Machine-learning estimates, not calculations

When I41/amd Mo2N(001) on Im-3m Na(111) is calculated with ML-estimated r2SCAN+rVV10, the work of separation (WoS) is 1.16 J/m².
We ran ML-estimated r2SCAN+rVV10 on a Pt2Te3 (0001) (R-3m)/Li2CeP2 (0001) (P-3m1) stack (remark: this method failed a lab check: work of separation) and found that its work of separation (WoS) is 0.54 J/m².
We ran ML-estimated r2SCAN+rVV10 on Pm-3m ThRh3(111) on Pm-3m YPt3(111) and found that its work of separation (WoS) is 4.06 J/m².
When Pm-3m TbZn(100) on I4/mcm Nb5Ge3(211) is calculated with ML-estimated r2SCAN+rVV10, the work of separation (WoS) is 3.24 J/m².